Estimated by a model fitted to DFT

According to surrogate r2SCAN+rVV10, RuP2(010) [Pnnm] covered by Si3N4(10-10) [P6_3/m] has a W_sep of 1.8 J/m².
According to surrogate r2SCAN+rVV10, AlN(11-20) [P6_3mc] covered by DyH2(110) [Fm-3m] (remark: this method failed a lab check: work of separation) has a W_sep of 1.5 J/m².